monoclinic TaLi3O4 (space group C2/c), interstitial hydrogen (H_i), at the chemical potential limit most favorable to the defect by ML-r²SCAN with HSE06 band edges (remark: further charges may be stable) -> charge-state 0 formation energy (EF at the VB maximum) 2.68 eV
triclinic HgSi15 (space group P-1), aluminum substitutional on silicon (AlSi), at the chemical potential limit most favorable to the defect by ML-r²SCAN+rVV10 with HSE06 band edges (remark: further charges may be stable) -> charge-state 0 formation energy (EF at the VB maximum) 0.98 eV
hexagonal Ta7BiO19 (space group P-6c2), tin substitutional on bismuth (SnBi), at the chemical potential limit most favorable to the defect by ML-r²SCAN with HSE06 band edges (remark: further charges may be stable) -> charge-state 0 formation energy (EF at the VB maximum) 1.46 eV
monoclinic In2Cr3Ca4Si2O20 (space group Cc), indium interstitial (In_i), at the chemical potential limit most favorable to the defect by ML-r²SCAN with HSE06 band edges (remark: further charges may be stable) -> charge-state 0 formation energy (EF at the VB maximum) 2.82 eV
monoclinic CdSiAsP (space group Cc), phosphorus antisite on the arsenic site (PAs), at the chemical potential limit most favorable to the defect by ML-r²SCAN with HSE06 band edges (remark: further charges may be stable) -> charge-state 0 formation energy (EF at the VB maximum) -0.01 eV
CuSnO3 (space group R-3), interstitial O, in the growth that favours it most by ML-r²SCAN with HSE06 band edges (remark: further charges may be stable) -> charge-state 0 formation energy (EF at the VB maximum) 2.56 eV
Ag2Al2SeS3 (space group C2), Ni on Ag's site, in the growth that favours it most by ML-r²SCAN with HSE06 band edges (remark: further charges may be stable) -> charge-state 0 formation energy (EF at the VB maximum) 0.67 eV
orthorhombic WMgO4 (space group Pna2_1), oxygen interstitial (O_i), at the chemical potential limit most favorable to the defect by ML-r²SCAN with HSE06 band edges (remark: further charges may be stable) -> charge-state 0 formation energy (EF at the VB maximum) 3.18 eV